LuPdSb (F-43m) by ML-r2SCAN (remark: without LO-TO splitting) → top optical phonon 154 cm⁻¹
hexagonal Hf (P63/mmc, hexagonal), Si as a dilute alloying solute by ML-r2SCAN → heat of solution from its element -0.59 eV
monolayer InSe on Sb(01-12) by ML-r²SCAN+rVV10 → unrelaxed work of separation 0.30 J/m²
PrCuZn2 (Cmmm), (131) surface by ML-r2SCAN → adsorption energy of S by r2SCAN -2.66 eV
Zn0.54Hf0.27La0.19O1.365 glass by ML-r²SCAN with HSE06's shift (remark: a learned potential made the glass; this method failed a lab check) → predicted Tauc gap 3.98 eV
K0.5Na0.5Ta0.25Nb0.75O3/BaTiO3 interface on NdScO3(001) by an ML model of a dielectric-dependent hybrid+SOC (remark: this method failed a lab check) → electron barrier from the first layer into the second 0.26 eV
CaZr0.75Ti0.25O3/YScO3 on GdScO3(001) by an ML model of a dielectric-dependent hybrid+SOC (remark: this method failed a lab check) → hole barrier from the first layer into the second -0.39 eV
tetragonal GaB4As5 (I-4m2, tetragonal), antimony-for-arsenic substitution by ML-HSE06 (remark: further charges may be stable) → transition level above valence band (0/-1) 1.64 eV